Learned estimates of DFT results (not simulated directly):

tetragonal Au2 Ca1 Ge1 Sn1 in P4/nmm was studied in ML-r2SCAN meta-GGA, where its Im ε_inter at ħω = 3 eV equals 13.7.

tetragonal Ca4 Co3 F1 Y4 in P4̄ was studied in ML-r2SCAN+rVV10, where its Im ε_inter at ħω = 3 eV equals 8.1.

Within ML-r2SCAN meta-GGA, ZrCuGeBi in P4/nmm is found to have an Im ε_inter at ħω = 3 eV of 18.8.

Within ML-r2SCAN meta-GGA, hexagonal In6 Pd1 Pt1 in P6̄m2 is found to have an Im ε_inter at ħω = 3 eV of 9.5.